Machine-learning estimates, not calculations

formula & theory & remark & work of separation [J/m2] \\
\hline
cobalt(111) [Fm-3m] on Ba2ZnN2(001) [I4/mmm] & ML-estimated r²SCAN+rVV10 & this method failed a lab check: work of separation & 1.01 \\
niobium-tin(100) [Pm-3n] on barium hydride iodide (001) [P4/nmm] & ML-estimated r²SCAN+rVV10 & this method failed a lab check: work of separation & 0.49 \\
Pbcn V2C(010) on P63/mmc Hf2S(0001) & ML-estimated r²SCAN+rVV10 & - & 4.66 \\
Pm-3n V3Sb(110) on Pmn21 WTe2(001) & ML-estimated r²SCAN+rVV10 & - & 2 \\
ZrRh3(110) [Pm-3m] on copper(110) [Fm-3m] & ML-estimated r²SCAN+rVV10 & - & 3.72 \\
nickel antimonide (10-10) [P6_3/mmc] on magnesium dititanate (110) [Cmcm] & ML-estimated r²SCAN+rVV10 & this method failed a lab check: work of separation & 0.35 \\
CsCuO(110) [Cmcm] on zinc fluoride (101) [P4_2/mnm] & ML-estimated r²SCAN+rVV10 & - & 0.47 \\
yttrium disilicide (101) [I4_1/amd] on vanadium monoboride (010) [Cmcm] & ML-estimated r²SCAN+rVV10 & - & 3.96 \\
YbHg(111) [Pm-3m] on aluminum diboride (0001) [P6/mmm] & ML-estimated r²SCAN+rVV10 & - & 2.53 \\
cobalt distannide (100) [I4/mcm] on cobalt digermanide (110) [Cmce] & ML-estimated r²SCAN+rVV10 & - & 2.49 \\
F-43m YNiSb(110) on Pnma GeSe(001) & ML-estimated r²SCAN+rVV10 & - & 1.42 \\
P-3m1 BaMg2Sb2(0001) on F-43m BeTe(111)B & ML-estimated r²SCAN+rVV10 & - & 0.91 \\